Machine-learning estimates, not calculations

formula & method & remark & work of separation [J/m²] \\
\hline
I4/mcm Ta$_2$B(101)/Pm$\bar{3}$m TaIr$_3$(110) & surrogate r2SCAN+rVV10 & - & 7.3 \\
I4/mcm CuAl$_2$(211)/I4$_1$/amd YSi$_2$(103) & surrogate r2SCAN+rVV10 & - & 1.9 \\
Cmcm Pd$_3$Te$_2$(010)/Cmcm ZrGe$_2$(001) & surrogate r2SCAN+rVV10 & - & 2.4 \\
P-62m Pt2Ge(10-10) on R-3m NaHoS2(0001) & surrogate r2SCAN+rVV10 & this method failed a lab check: work of separation & 0.6 \\
Fd$\bar{3}$m Bi$_2$Ir$_2$O$_7$(100)/Pnnm CuSe$_2$(010) & surrogate r2SCAN+rVV10 & - & 0.7 \\
P$\bar{6}$m2 WC(10$\bar{1}$0)/I4/mcm W$_2$B(211) & surrogate r2SCAN+rVV10 & - & 5.4 \\
Pm-3m PrCd(110) on Cmcm ScGe2(010) & surrogate r2SCAN+rVV10 & - & 2.3 \\
Pnma NiSi(001)/Pm$\bar{3}$n Cr$_3$Si(100) & surrogate r2SCAN+rVV10 & - & 4 \\
I4/m Ti$_4$O$_5$(101)/P4$_1$2$_1$2 TeO$_2$(110) & surrogate r2SCAN+rVV10 & this method failed a lab check: work of separation & 3.9 \\
Pm$\bar{3}$m MgAg(110)/Imm2 SrSi$_6$N$_8$(010) & surrogate r2SCAN+rVV10 & this method failed a lab check: work of separation & 1.8 \\
P6$_3$/mmc Pt$_2$Si$_3$(10$\bar{1}$0)/P4/nmm LaCuOSe(102) & surrogate r2SCAN+rVV10 & this method failed a lab check: work of separation & 1.4 \\
P4$_2$/mnm MoO$_2$(100)/P6$_3$/mmc Ti$_3$SiC$_2$(0001) & surrogate r2SCAN+rVV10 & - & 4.3 \\